Surrogate-model predictions

Calculations on an extra H atom between lattice sites paired with Ga occupying one C site at nearest-neighbour distance in 4H-SiC (space group P63mc) with ML-HSE06 (remark: shallow levels aren't counted) yield a location of ε(+1/0) above the valence band edge of 0.55 eV. Calculations on interstitial Li paired with C occupying one Hf site at nearest-neighbour distance in monoclinic HfO2 with ML-HSE06 (remark: shallow levels aren't counted) yield a charge transition level (-1/-3) below the conduction band minimum of 1.1 eV. With estimated HSE06, we obtain for a sulfur atom occupying an oxygen site paired with a cobalt interstitial in monoclinic ZrO2 (space group P21/c) an equilibrium binding energy at the conduction band's bottom of 0.48 eV.